Machine-learning estimates, not calculations

According to ML-estimated r2SCAN meta-GGA, diffusion of interstitial Hf in zincblende GaSb (2+ charge state) has a migration barrier of 1.51 eV.
According to estimated r2SCAN meta-GGA, diffusion of interstitial Zr in zincblende ZnTe (1+ charge state) has a migration barrier of 1.61 eV.
At the surrogate r2SCAN meta-GGA level, diffusion of Ge-site Sr via Ge vacancies in rutile GeO2 (6- charge state) shows a migration barrier of 2.62 eV.
According to surrogate r2SCAN meta-GGA, diffusion of interstitial Hf in zincblende GaP (2+ charge state) has a migration barrier of 1.69 eV.
At the estimated r2SCAN meta-GGA level, diffusion of Si-site Ba via Si vacancies in fluorite-type CoSi2 shows a migration barrier of 2.42 eV.
According to ML-estimated HSE06 hybrid DFT, diffusion of Zr-site Re via Zr vacancies in monoclinic ZrO2 (1- charge state) has a migration barrier of 3.4 eV.
According to surrogate r2SCAN meta-GGA, Te migration by the vacancy mechanism in Si2N2O in Cmc21 (orthorhombic, on N's site, paired with a vacancy of N, charge +2) has a migration barrier of 4.38 eV.
According to surrogate r2SCAN meta-GGA, diffusion of interstitial Be in diamond-cubic C (2+ charge state) has a migration barrier of 1.34 eV.
According to ML-r2SCAN meta-GGA, diffusion of interstitial Sc in cuprite Cu2O (3+ charge state) has a migration barrier of 0.82 eV.
According to ML-r2SCAN meta-GGA, diffusion of interstitial Mn in 4H-SiC (3+ charge state) has a migration barrier of 2.9 eV.
According to estimated r2SCAN meta-GGA, diffusion of interstitial Sn in bixbyite Sc2O3 (2+ charge state) has a migration barrier of 1.58 eV.
At the ML-r2SCAN meta-GGA level, diffusion of Mo-site F via Mo vacancies in bcc Mo shows a migration barrier of 1.16 eV.
According to ML-predicted r2SCAN meta-GGA, H migration by the interstitial mechanism in BAs in F-43m (zinc-blende, charge +1) has a migration barrier of 0.59 eV.
According to surrogate r2SCAN meta-GGA, As migration by the vacancy mechanism in ZrSiO4 in I41/amd (zircon-type, on O's site, paired with a vacancy of O, charge +1) has a migration barrier of 2.84 eV.
According to ML-predicted HSE06 hybrid DFT, diffusion of interstitial Ge in garnet Y3Al5O12 (4+ charge state) has a migration barrier of 1.41 eV.
At the ML-estimated r2SCAN meta-GGA level, Sb migration by the interstitial mechanism in LaAlO3 in R-3c (rhombohedral, charge -1) shows a migration barrier of 0.9 eV.
At the ML-r2SCAN meta-GGA level, Sn migration by the interstitial mechanism in AlAs in F-43m (zinc-blende, charge 0) shows a migration barrier of 1.08 eV.
According to estimated r2SCAN meta-GGA, Zr migration by the interstitial mechanism in GaN in P63mc (wurtzite, charge +3) has a migration barrier of 1.64 eV.
At the ML-estimated r2SCAN meta-GGA level, diffusion of interstitial Sb in rhombohedral YOF (1- charge state) shows a migration barrier of 1.14 eV.
According to surrogate HSE06 hybrid DFT, diffusion of interstitial Zn in tetragonal SrTiO3 (neutral charge state) has a migration barrier of 1.11 eV.
At the ML-predicted r2SCAN meta-GGA level, diffusion of interstitial Si in polar orthorhombic HfO2 (2+ charge state) shows a migration barrier of 1.81 eV.
At the ML-predicted r2SCAN meta-GGA level, He migration by the interstitial mechanism in Ga2O3 in C2/m (β-phase, charge 0) shows a migration barrier of 0.54 eV.
At the ML-predicted HSE06 hybrid DFT level, diffusion of Cd-site Be via Cd vacancies in zincblende CdTe (2- charge state) shows a migration barrier of 1.61 eV.
At the surrogate r2SCAN meta-GGA level, diffusion of interstitial Re in anatase TiO2 (3+ charge state) shows a migration barrier of 1.76 eV.
At the estimated r2SCAN meta-GGA level, diffusion of interstitial vanadium in zincblende ZnS (2+ charge state) shows a migration barrier of 1.23 eV.
According to estimated r2SCAN meta-GGA, As migration by the interstitial mechanism in In2O3 in Ia-3 (bixbyite, charge -1) has a migration barrier of 1.41 eV.
According to ML-predicted HSE06 hybrid DFT, Fe migration by the interstitial mechanism in HfZrO4 in Pc (ordered ferroelectric, charge +2) has a migration barrier of 2.13 eV.
At the ML-r2SCAN meta-GGA level, diffusion of interstitial S in bixbyite Y2O3 (neutral charge state) shows a migration barrier of 1.27 eV.
According to ML-predicted r2SCAN meta-GGA, Ta migration by the interstitial mechanism in La2O3 in P-3m1 (hexagonal, charge +2) has a migration barrier of 1.56 eV.
At the ML-r2SCAN meta-GGA level, diffusion of Au-site H via Au vacancies in fcc Au shows a migration barrier of 0.32 eV.
At the ML-predicted r2SCAN meta-GGA level, diffusion of interstitial He in bcc Nb shows a migration barrier of 0.12 eV.
At the ML-estimated r2SCAN meta-GGA level, diffusion of Pt-site Sb via Pt vacancies in fcc Pt shows a migration barrier of 1.33 eV.